formula	symmetry	theory	result
LiLu<sub>2</sub>PuTlBr<sub>11</sub>	P-1, No. 2	ML-r²SCAN+rVV10 shifted to the HSE06 gap	onset of direct absorption at 10 per μm 5.93 eV
DyIrGe<sub>3</sub>	I4mm, No. 107	ML-r²SCAN	interband ε2 (1.25 eV) 28.8